Estimated by a model fitted to DFT

Fm-3m YSe(100) on I41/amd ScPO4(110)
functional: estimated r2SCAN+rVV10
remark: this method failed a lab check: work of separation
ideal work of separation (W_sep): 0.72 J/m2

RuAl (110) deposited on LiTaO3 (10−10) (lithium niobate structure)
functional: estimated r2SCAN+rVV10
remark: this method failed a lab check: a work of adhesion's change between two substrates
separation work: 1.41 J/m2